Neural-network predictions (not calculations):

ML-r2SCAN+U gives MgTi2O5 (Cmcm) a hole mass of 2.04 m_0. ML-r2SCAN with HSE06 band edges predicts that tin at the bismuth position (Sn_Bi) in Ti2Ni2AlBi (I-42d) (remark: further charges may be stable) has an acceptor ionization energy (-1/0) of 0.01 eV. ML-r²SCAN predicts that CuNiAgSe2 (Ibam) has a G of 16.3 GPa. ML-r2SCAN+rVV10 predicts that amorphous Ge11Se40S44Te5 (remark: a learned potential made the glass) has a dens. of 3.38 g/cm³. ML-r²SCAN gives amorphous Si–La–O (18.8 at.% Si, 17.4 at.% La and 63.8 at.% O) (remark: a learned potential made the glass) an estimated bandgap with tail states of 4.55 eV. ML-r²SCAN predicts that largely disordered Ru3Lu on amorphous HfO2 (remark: a learned potential made the glass; this method failed a lab check) has an effective work function of 4.00 eV. ML-r²SCAN predicts that Y3Zn3Si2 (Cmcm) has a heat of formation of -0.63 eV per atom. ML-DD-RSH-CAM gives an oxygen monovacancy (V_O) in BaPb3O4 (P-3m1) (remark: further charges may be stable) a (0/+1) donor level above the valence band of 1.98 eV.